Compound  Space group  Theory  Bulk modulus K [GPa]
Cr₄GaZnS₈  No. 216  ML-r²SCAN+rVV10  92
Pt₃Ag₂MnSc₆Na₂  No. 166  ML-DFT-r2SCAN  56
PdV6Sn6  P6/mmm  ML-DFT-r2SCAN  108
SnMgYLuO₆  No. 146  ML-DFT-r2SCAN  156